ML estimates.

[ML-r2SCAN+rVV10] CoSi2(110) on GaS(0001) (remark: this method failed a lab check): work of separation per unit area = 0.29 J/m²
[ML-r2SCAN meta-GGA] Ra4Mg2Zr3O12 [Cmc21]: m_h = 5.3 m₀
[ML-HSE06 hybrid DFT] SrGe4O9 [P321, no. 150], Al dopant on a Ge site (AlGe) (remark: further charges may be stable): (-/0) acceptor level above the valence band = 1.15 eV
[ML-r2SCAN with hybrid band edges] La0.9Y0.1O1.09N0.27/4H-SiC stack (remark: a learned potential made the glass; this method failed a lab check): ΔE_c (La0.9Y0.1O1.09N0.27 relative to 4H-SiC) = -0.27 eV
[ML-r2SCAN+U+rVV10] TcH2SCl2O2 [P-1, no. 2] (remark: without LO-TO splitting): top zone-centre optical mode = 3619 cm^-1
[ML-r2SCAN meta-GGA] TcSi23O48 [P1, no. 1]: electron effective mass = 41 m₀
[ML-r2SCAN meta-GGA] LiAl4 [I4/m, no. 87], neutral Al vacancy (VAl), Al-rich conditions: ΔE_f = 0.74 eV
[ML-r2SCAN+rVV10] amorphous Al37Si37Zr15B11 oxynitride with 50% N (remark: a learned potential made the glass): elastic modulus = 158 GPa
[ML-r2SCAN meta-GGA] ZnAs2 [P212121, no. 19], T = 300 K: monoisotopic lattice thermal conductivity = 9.9 W/mK
[ML-r2SCAN meta-GGA] Cs4RbGa9GePb [I-4m2, no. 119]: ε_inf = 16.5
[ML-r2SCAN+rVV10] Ge40Ga35Sb25 glass (remark: a learned potential made the glass): elastic modulus = 65 GPa
[ML-HSE06 hybrid DFT] Ba3GeTa2O9 [P-3m1, no. 164]: ε_inf = 4.73